Estimates, from a fitted model

For each compound: ML-estimated hardness [GPa]; ML-estimated coefficient of thermal conductivity [W/m·K]; ML-estimated enthalpy of formation [eV/atom]; ML-estimated melting point [K]
In$_5$Cu 0.85, 50, -0.03, 442
ScRu3 3.27, 24.6, -0.22, 2077
Co$_4$W$_8$Mo$_{10}$Rh 10.7, 15.2, 0.00, 2101
Mo$_4$DyP$_2$ 8.8, 13.8, -0.63, 2145
Co2SiTb 9.7, 11.9, -0.62, 1664
In$_{0.6}$Ga$_{0.4}$P 6.0, 14.1, -0.42, 1320
AgNdSnSe$_3$ 1.58, 0.57, -1.06, 1200
VRuRhPt (space group Pmmm) 3.87, 42.3, -0.33, 1968
Al$_2$Ca$_3$Si$_6$O$_{18}$ 9.4, 3.21, -3.35, 1749
ZnGe$_{0.3}$Sn$_{0.7}$P$_2$ 7.6, 7.1, -0.29, 1192
In$_3$Gd$_5$ 1.99, 3.71, -0.55, 1533
InTi$_4$C$_3$ (space group P6$_3$/mmc) 6.2, 35.0, -0.89, 2458
LuMgLiSe$_3$ 2.23, 1.86, -1.72, 1525
AsTa$_2$ 7.7, 8.5, -0.46, 2290
Cr$_{0.9}$Ge$_{0.1}$Pt$_3$ 3.01, 14.6, -0.21, 1735
ScCo$_3$B$_{0.86}$C$_{0.14}$ 11.9, 13.9, -0.44, 1627
NaSi$_5$ 6.4, 13.8, -0.04, 1113
MnSmTe$_2$ 1.86, 1.33, -1.13, 1579
Co$_2$ScAs$_2$ 5.6, 14.9, -0.69, 1550
Pd$_{2.25}$In$_{0.75}$Se$_2$ 2.66, 9.0, -0.45, 1019
CdTl$_4$Se$_3$ 0.66, 0.424, -0.41, 876
LaCuPbSe3 1.65, 0.70, -1.16, 1262
CaSn2O5 (space group C2/c) 7.1, 6.3, -2.33, 2056
PrY6 0.50, 9.8, -0.07, 1499
LiAsGe 3.30, 4.09, -0.36, 931
Pb$_{0.95}$Fe$_{0.09}$Nb$_{1.91}$Ti$_{0.05}$Ta$_{0.01}$O$_6$ 4.49, 1.52, -2.50, 1478
Ir$_2$N (space group P6$_3$/mmc) 11.0, 41.1, 0.25, 1870
MgAsSe 3.09, 3.80, -0.89, 1343
AsSb$_{0.285}$P$_{0.285}$Sn$_{1.35}$ 1.98, 10.1, -0.12, 743
Ti$_{0.9}$Mo$_{0.1}$C (space group Fm$\bar{3}$m) 31.4, 29.5, -0.92, 3085
CrNb$_7$ZrHfSi$_3$ 11.3, 9.7, -0.48, 2261